Rough figures, taken from calculations and perturbed at random

crystal, space group, case, functional, result
tetragonal HfSiO4 (hafnium silicate), I41/amd, "C diffusing interstitially, zircon-type, q = -2", approximate DFT (r2SCAN), migration barrier height along [1 0 0] 1.19 eV
monoclinic zirconia, -, Sc-Nb pair (Sc_Zr–Nb_Zr), approximate hybrid DFT (HSE06), association energy for neutral defects (positive means attraction) 3.69 eV